{"formula": "Bi (0001) on a RuO2 (100) substrate", "xc": "ML-r2SCAN+rVV10", "remark": "this method failed a lab check", "interfacial cleavage energy [J m-2]": 0.78}